Machine-learning estimates for real and hypothetical materials

amorphous Si46Mg25Al18Sr11 oxide was studied in ML-r2SCAN with HSE06's shift (remark: a learned potential made the glass; this method failed a lab check), where its estimated E_g (Tauc) equals 6.07 eV. Within ML-r2SCAN, tetragonal ScPtGe (scandium platinum germanide) in I4_1md, no. 109 is found to have a bulk resistivity at room temperature of 60 uOhm cm. amorphous Sn0.23Ge0.36Se0.41 was studied in ML-r2SCAN with HSE06's shift (remark: a learned potential made the glass; this method failed a lab check), where its estimated E_g (Tauc) equals 0.56 eV. F vacancy in SrOF in Pmn21 (in the growth that favours it most) was studied in ML-r2SCAN with HSE06 band edges (remark: further charges may be stable), where its midgap formation energy equals 0.52 eV. Migration of the fluorine vacancy in triclinic CsRhF4 (cesium rhodium fluoride) in P-1, no. 2 (ion charge: 1, path: the easiest) was studied in ML-HSE06 on a learned potential's paths, where its migration barrier equals 0.51 eV. Within ML-r2SCAN, monoclinic intermetallic Ag2Zn4Ga in C2/m, no. 12 is found to have an incompressibility of 88 GPa. Within ML-HSE06, tetragonal AgBaFS in P4/nmm, no. 129 is found to have a high-frequency dielectric constant of 4.52. A rubidium monovacancy in rhombohedral RbScTe2 (rubidium scandium telluride) in R-3m, no. 166 (at the defect's most favorable μ limit) was studied in ML-r2SCAN with HSE06 band edges (remark: further charges may be stable), where its midgap formation energy equals -0.24 eV.